Surrogate-model predictions

We ran surrogate r2SCAN+rVV10 on NiSb2(010) on a ScB12(110) substrate and found that its work of separation is 2.1 J/m². We ran surrogate r2SCAN+rVV10 on NiGe(011) on a PdGa(100) substrate and found that its work of separation is 2.1 J/m². We ran surrogate r2SCAN+rVV10 on Ta4N5(001) on a SrTe(100) substrate (remark: this method failed a lab check: work of separation) and found that its work of separation is 1 J/m². We ran surrogate r2SCAN+rVV10 on HoAs(100) on a tetragonal GeO2(100) substrate (remark: this method failed a lab check: work of separation) and found that its work of separation is 0.9 J/m². We ran surrogate r2SCAN+rVV10 on Ag2O3(110) on a Se(10-10) substrate and found that its work of separation is 1.5 J/m². We ran surrogate r2SCAN+rVV10 on Fd-3m NdMg2(110) on R-3m NaInSe2(10-14) (remark: this method failed a lab check: work of separation) and found that its work of separation is 1.6 J/m². When P63/mcm Y5Ge3(10-10) on P4/mmm Ba2Nb5O9(001) is calculated with surrogate r2SCAN+rVV10, the work of separation is 2.2 J/m². We ran surrogate r2SCAN+rVV10 on TiNiSn(110) on a TaRuSb(110) substrate and found that its work of separation is 4.4 J/m². When PtF4(010) on a BaNiO3(10-10) substrate is calculated with surrogate r2SCAN+rVV10, the work of separation is 1.1 J/m². When Zr(0001) on a KSmS2(10-14) substrate is calculated with surrogate r2SCAN+rVV10 (remark: this method failed a lab check: work of separation), the work of separation is 1.5 J/m². We ran surrogate r2SCAN+rVV10 on rock-salt NbN(100) on a Cu2GeSe3(010) substrate (remark: this method failed a lab check: work of separation) and found that its work of separation is 1.4 J/m². We ran surrogate r2SCAN+rVV10 on Cmc21 Ca3Ti2O7(100) on Pm-3m ScF3(110) and found that its work of separation is 0.9 J/m². When Ibam Ti6Ge5(110) on I-42d CuGaS2(103) is calculated with surrogate r2SCAN+rVV10 (remark: this method failed a lab check: work of separation), the work of separation is 2.4 J/m². We ran surrogate r2SCAN+rVV10 on Mg2Sn(110) on a Lu2Ti2O7(110) substrate and found that its work of separation is 1 J/m². When TiO2(101) [P42/mnm] on a Cu2CdSiSe4(110) substrate is calculated with surrogate r2SCAN+rVV10, the work of separation is 0.3 J/m². We ran surrogate r2SCAN+rVV10 on rhombohedral MoS2(0001) on a RbSmSe2(0001) substrate and found that its work of separation is 0.3 J/m².